Throughout this document, values are a machine-learned model's estimates of what the named functional would produce, not calculations or measurements. Some random noise has been added.

The predicted incremental binding energy (separate cluster and interstitial minus the combined complex, all neutral) for the Au interstitial held at the P2V complex in α-germanium, using ML-HSE06, is about 4.4 eV.
Based on ML-HSE06, the binding energy for neutral pair from neutral constituents (isolated defects minus complex) for Bi on Si's site next to interstitial H in diamond cubic Si (Fd-3m) is estimated at about 0.32 eV.
We consider Cd (0001) in contact with RhSi (001) (FeSi structure) across an interface containing Cl at 0.13 monolayer coverage (remark: this method has passed no lab check, and failed one on pairs that react), for which the ML-r2SCAN+rVV10 relaxed work of adhesion is 1.3 J m-2.
With ML-r2SCAN+rVV10, the relaxed separation work for Ag (111) in contact with La<sub>2</sub>SiO<sub>5</sub> (-101) (X1 oxyorthosilicate structure) across an interface containing an amount of S equivalent to 0.60 ML (remark: this method failed a lab check: a work of adhesion's change between two substrates) is 0.6 J m-2.
Going by ML-r²SCAN, the interfacial segregation energy (energy at the preferred interface site, taking the semiconductor interior as zero) for an extra Ru atom between lattice sites at the interface between PdGe (MnP type) and Si (111) (remark: an idealized interface) should be about -2.05 eV.
Question: For an interstitial Mo atom sitting between the Pd film and the SiGe (110) surface (remark: an idealized interface), what is the best-site segregation energy in ML-r²SCAN? Answer: -2.5 eV.
This section concerns In at a site normally held by Si at the interface that SiGe<sub>3</sub> (001) forms with a-Dy<sub>0.6</sub>Hf<sub>0.4</sub>O<sub>1.7</sub> (remark: an idealized interface; a learned potential made the glass), whose segregation energy per atom (most stable interface position minus a position inside the semiconductor) in ML-r²SCAN is -0.7 eV.
Within the ML-HSE06 approximation, the E_b (positive if bound) for neutral pair from neutral constituents for the silicon–nitrogen complex (Si_O–N_i) in rutile GeO2 (P42/mnm, No. 136) takes the value about 6.2 eV.
